We used a machine-learned model to estimate what the named method would give for every value below; these are not calculations or measurements. Some random noise has been added.

If estimated HSE06 is used for the nearest-neighbour configuration of Sb occupying one Zr site and an interstitial H atom in ZrSiO4, the resulting neutral-state binding energy is about 1.2 eV.
Modelling the AgMg(110)/N-ended ε-Fe2N-type Ta2N(11-21) stack with F at 2.9 atoms per nm² between the layers (remark: not checked against measurements) with estimated r2SCAN, one finds that the relaxed work of separation (cost per unit area of detaching the film, with the impurity on the more favourable face) is 0.9 J/m².
Result for the Co(0001)/CaF2(111) (fluorite structure) stack with C at a coverage of 3/4 ML between the layers (remark: not checked against measurements), estimated r2SCAN level, impurity-modified work of separation: 0.06 J/m².
The estimated r2SCAN value of the relaxed work of adhesion for the Pb(111)/V-ended V2AlC(0001) (211 MAX structure) boundary decorated with an amount of B equivalent to 1.22 ML (remark: not checked against measurements) is 1.2 J/m2.
[estimated HSE06] The association energy (energy released on pairing, with all species neutral) for a defect pair in monolayer MoTe2 with an added O atom on top of the layer next to the Se_Mo substitutional defect is 0.16 eV.
Within the estimated HSE06 approximation, the complex binding energy (sum of the two neutral formation energies minus that of the neutral pair) for a complex of the As_Zn substitutional defect and the V_Zn defect at nearest-neighbour separation in ZnS (F-43m) takes the value 4.2 eV.
Question: For an extra Mo atom between lattice sites at an interface site in the Zr5Ge3/Si(111) stack (remark: an idealized interface), what is the interface segregation energy (referenced to the dopant inside the semiconductor, negative if the best interface site attracts it) in estimated r2SCAN? Answer: -2.8 eV.
For Se on a host lattice site placed at the ScNi2Ga-on-Si(110) interface (remark: an idealized interface), the interface segregation energy (lowest-energy interface site minus semiconductor bulk site) at the estimated r2SCAN level of theory is about -2.1 eV.
For Sb occupying one Mo site in the first coordination shell of a vacancy left by a missing Mo atom in monolayer MoSe2, the neutral complex binding energy at the estimated HSE06 level of theory is about 1.5 eV.
Modelling the nearest-neighbour pair of one Ni atom in an interstitial position and Se occupying one O site in rhombohedral LaAlO3 (remark: all defects neutral) with estimated HSE06, one finds that the defect-defect binding energy is 0.6 eV.
Checked the estimated r2SCAN relaxed work of adhesion for HfO2(210) (polar orthorhombic hafnia structure) coated with Pd(001), with 11.4 O atoms per square nanometre at the boundary (remark: not checked against measurements) and got 0.7 J/m2.
The table lists the estimated r2SCAN interfacial segregation energy for RhSi on Ge(110) with a substitutional Si atom at the interface (remark: an idealized interface) as -0.50 eV.
Using estimated HSE06, we find that the cumulative binding energy for a monovacancy with one P and two Be substituted in its first shell in Si (Fd-3m) (remark: all defects neutral) is 4.9 eV.
